Properties predicted by machine learning for materials that may not exist (not simulated directly).

At the ML-HSE06 level, N$_{O}$ in KBePO$_4$ in Pna2$_1$ (remark: further charges may be stable) shows a (0/-) defect level above the top of the valence band of 3.09 eV.

At the ML-r2SCAN level, Be$_3$Re deposited on amorphous HfO$_2$ (remark: a learned potential made the glass) shows a work of separation W$_{sep}$ without relaxation of 3.49 J m⁻².

According to ML-r2SCAN with HSE06's shift, amorphous Zn66Ge27W7 oxide (remark: a learned potential made the glass; this method failed a lab check) has a predicted Tauc bandgap E$_g$ of 3.36 eV.

At the ML-r2SCAN with HSE06's shift level, amorphous Ni21Sb16Te63 (remark: a learned potential made the glass; this method failed a lab check) shows a predicted Tauc bandgap E$_g$ of 0.88 eV.

At the ML-r2SCAN level, crystalline V$_3$Zr deposited on amorphous ZrO$_2$, interfacial oxygen 7 nm⁻² (remark: a learned potential made the glass) shows a work of separation W$_{sep}$ without relaxation of 3.13 J m⁻².

At the ML model of a dielectric-dependent hybrid + SOC level, the SrTiO$_3$/Sr$_{0.5}$Pb$_{0.5}$SnO$_3$ heterojunction grown on PrScO$_3$(001) (remark: this method failed a lab check) shows a conduction-band edge of Sr$_{0.5}$Pb$_{0.5}$SnO$_3$ above that of SrTiO$_3$ of 0.16 eV.

According to an ML model of the study of a defect (r2SCAN, against HSE06's band edges), H$_{i}$ in SiC in F$\bar{4}$3m (remark: further charges may be stable) has a defect formation energy at mid-gap under the most favorable growth conditions of 2.38 eV.

At the ML-r2SCAN level, Sn in Ta at 650 K shows a grain-boundary segregation free energy ΔG$_{seg}$ of -0.44 eV.

According to ML-r2SCAN, Hf$_2$CuP in R$\bar{3}$m has an E$_f$ of -0.77 eV/atom.

At the ML-r2SCAN+U level, PmAsO$_4$ in Pnma shows a conduction-band effective mass of 0.49 m_e.

At the ML-r2SCAN level, ZnS (001) contacted by Ti$_2$AlC shows an areal energy density of the interface of -0.93 J m⁻².

At the ML-r2SCAN level, Sc2GaZn3 in Fmmm shows a free-carrier plasma frequency of 4.49 eV.

According to ML-r2SCAN+rVV10, the Sn (100)/GeO$_2$ (110) (rutile structure) interface (remark: this method failed a lab check) has an ideal work of separation (W$_{sep}$) of 0.95 J m⁻².

At the ML-r2SCAN level, Ga$_2$AsP (001) contacted by YCu$_2$ shows an areal energy density of the interface of -0.98 J m⁻².

At the ML-r2SCAN level, Na$_4$NH in I4$_1$/a (T = 300 K) shows a k$_L$ (no isotope scattering) of 1.98 W m⁻¹ K⁻¹.

At the ML-r2SCAN level, largely disordered Tl$_3$Ni deposited on amorphous ZrO$_2$ (remark: a learned potential made the glass; this method failed a lab check) shows a gate electrode EWF of 3.89 eV.

At the ML-r2SCAN with hybrid band edges level, the amorphous Lu$_{0.8}$Sc$_{0.2}$O$_{1.5}$/4H-SiC heterojunction (remark: a learned potential made the glass; this method failed a lab check) shows an electron injection barrier of 0.11 eV.

At the ML-r2SCAN level, a (2$\bar{1}$$\bar{1}$3)-oriented surface of Y$_3$NbTe$_6$S$_4$ in R$\bar{3}$ shows an E$_{vac}$ − E$_{VBM}$ of 5.15 eV.

At the ML-r2SCAN level, a neutral N vacancy in Sc3InN4 in P4mm (N-rich) shows an E$_{form}$ of 1.29 eV.

According to ML-r2SCAN, 4H-SiC (000$\bar{1}$) contacted by Ta$_5$B$_6$ has an areal energy density of the interface of 2.44 J m⁻².

According to ML-HSE06, amorphous aluminum silicon oxynitride (Si/(Al+Si) = 0.28, N/(N+O) = 0.33) (remark: a learned potential made the glass) has a predicted gap with tail states of 4.19 eV.

According to ML-r2SCAN+rVV10, amorphous As46B31Si23 oxide (remark: a learned potential made the glass) has a ΔE$_{form}$ of -2.15 eV/atom.

At the ML-r2SCAN level, Zr$_9$Sb$_8$O$_{24}$ in Pm shows a predicted band gap of 0.00 eV.

At the ML-r2SCAN level, a dilute Sb impurity in fcc Ga shows an E$_{sol}$ relative to the pure solute element of 0.86 eV.

According to ML-HSE06, Y$_5$Hf$_2$CuO$_{13}$ in I4cm has an ε$_∞$ of 4.54.

According to ML-r2SCAN+rVV10 with HSE06 band edges, P63/mcm Ti5Si3(10-10) on P42/nmc ZrO2(100), fit 2 (remark: this method failed a lab check) has an E$_c$ − E$_F$ at the interface of 0.89 eV.

According to ML-r2SCAN, Ni and Mo on each other's sites in Mo3Ni2 in P4/mbm (charge: 0) has a formation energy of a close antisite pair of 1.48 eV.

At the ML-HSE06 level, a (10$\bar{1}$1)-oriented surface of CaTiGe$_2$Se$_6$ in R3 (from the bulk band edges) shows an E$_{vac}$ − E$_{VBM}$ of 5.99 eV.

At the ML-r2SCAN+rVV10 with HSE06 band edges level, a film of RuAl (110) [Pm$\bar{3}$m] on LaSF (001) [P4/nmm] (remark: this method failed a lab check) shows an E$_c$ − E$_F$ at the interface of -0.10 eV.

At the ML-r2SCAN level, a dilute Ru solute in Co in Pm-3n shows an E$_{sol}$ relative to the pure solute element of 0.54 eV.

According to ML-r2SCAN, Ca$_3$YIn$_4$ in P4/mmm has a bulk elastic modulus of 42.8 GPa.

At the ML-r2SCAN level, YGd$_2$O$_4$Cl in P4/mmm (remark: without LO-TO splitting) shows a highest-frequency Γ mode without LO–TO splitting of 573 1/cm.